RbCu(SO4)2 (P-1, triclinic) | ML-r²SCAN | bulk modulus: 28 GPa
CuGaAg (I4/mmm) | ML-r²SCAN | phonon-limited resistivity at 300 K: 7 μΩ cm
Au3Pd gate on a-HfO2 | ML-r²SCAN (remark: a learned potential made the glass; this method failed a lab check) | effective work function: 5.0 eV
KMoTaO4 (001) (Cmcm, orthorhombic), from the bulk band edges | ML-r2SCAN+U | ionization energy: 2.8 eV
fcc Pt, bismuth dissolved at low concentration | ML-r²SCAN | heat of solution from its element: 0.4 eV
Magnéli phase V7O13 | ML-r2SCAN+U (remark: without LO-TO splitting) | highest zone-center phonon frequency: 754 cm-1
Nb2Se3 on Si(110) | ML-r2SCAN with HSE06 band edges (remark: this method failed a lab check) | electron barrier: 0.4 eV
Mg (P63/mmc, hexagonal), silver dissolved at low concentration | ML-r²SCAN | heat of solution from its element: -0.1 eV